## SrK₂Cl₄ (space group Pbam)
ML-r²SCAN+rVV10 results
mean electron effective mass: 0.48 electron masses

## layered perovskite Ta₂SrK₂O₇
ML-DFT (r2SCAN) results
mean electron effective mass: 0.48 electron masses

## Se₂I₂O₁₁ (space group Pna2₁)
ML-r²SCAN+rVV10 results
mean electron effective mass: 1.39 electron masses

## Dy₃O₄Cl (space group C2/c)
ML-HSE06 with spin-orbit coupling where it matters, over all directions results
mean electron effective mass: 0.54 electron masses

## Ge₂ScPaS₆ (space group R3)
ML-r²SCAN+rVV10 results
mean electron effective mass: 17.1 electron masses

## Sn₂OIF (space group P2₁/m)
ML-DFT (r2SCAN) results
mean electron effective mass: 0.47 electron masses

## C₃₀H₂₈O₄S₄ (space group P1̄)
ML-r²SCAN+rVV10 results
mean electron effective mass: 5.4 electron masses

## BiSeO₄ (space group P1̄)
ML-DFT (r2SCAN) results
mean electron effective mass: 1.20 electron masses

## Cs₃As₂F₉ (space group P3̄m1)
ML-DFT (r2SCAN) results
mean electron effective mass: 1.48 electron masses

## In₂Ca₃As₂CO₅ (space group P6₃mc)
ML-DFT (r2SCAN) results
mean electron effective mass: 0.42 electron masses

## La4LuBiV6O24 (space group P-1)
ML-DFT (r2SCAN) results
mean electron effective mass: 7.3 electron masses

## In₂K₂As₃ (space group C2/m)
ML-r²SCAN+rVV10 results
mean electron effective mass: 0.197 electron masses